Machine-learning estimates (not calculations).

ScY2Cu6 (Pbcn) by ML-r²SCAN => E 62 GPa